Surrogate-model predictions

We ran ML-r2SCAN+rVV10 on the Ca (111)/RuSi (110) interface (remark: this method has passed no lab check, and failed one on pairs that react) and found that its interfacial work of separation is 2.2 J/m².

We ran ML-r2SCAN+rVV10 on RbI (110) with a SbI3 (01-12) overlayer and found that its interfacial work of separation is 0.2 J/m².

We ran ML-r2SCAN+rVV10 on SnSe (010) [Cmcm] with a CoPt (001) overlayer (remark: this method failed a lab check: work of separation) and found that its interfacial work of separation is 2.2 J/m².

We ran ML-r2SCAN+rVV10 on SiO2 (101) [I-42d] with a K3As (0001) overlayer and found that its interfacial work of separation is 1.4 J/m².